Machine-learning estimates, not calculations

cubic Co$_2$MnGa(110) on top of cubic sodium(100) by estimated r²SCAN+rVV10 → W$_{sep}$ 1.28 J/m2
rhombohedral KPrS$_2$(0001) on top of cubic hafnium oxide (111) by estimated r²SCAN+rVV10 → W$_{sep}$ 0.3 J/m2
hexagonal Nb$_4$AlC$_3$(0001) on top of tetragonal molybdenum dioxide (101) by estimated r²SCAN+rVV10 → W$_{sep}$ 3.68 J/m2
cubic potassium(110) on top of orthorhombic Y$_3$TaO$_7$(100) by estimated r²SCAN+rVV10 (remark: this method failed a lab check: work of separation) → W$_{sep}$ 0.99 J/m2
cubic nickel(110) on top of cubic niobium-tin(110) by estimated r²SCAN+rVV10 → W$_{sep}$ 4.76 J/m2
trigonal Ni$_2$In$_3$(01$\bar{1}$1) on top of cubic molybdenum(100) by estimated r²SCAN+rVV10 → W$_{sep}$ 3.79 J/m2
hexagonal nickel antimonide (0001) on top of cubic cobalt monosilicide (111) by estimated r²SCAN+rVV10 → W$_{sep}$ 3.62 J/m2
orthorhombic Zr$_2$Se(010) on top of trigonal Li$_2$CeN$_2$(0001) by estimated r²SCAN+rVV10 (remark: this method failed a lab check: work of separation) → W$_{sep}$ 1.63 J/m2